crystal; space group; functional; oxygen adsorption energy calculated with the RPBE functional [eV]
PdIr5(131) surface; No. 65; ML-RPBE; 0.70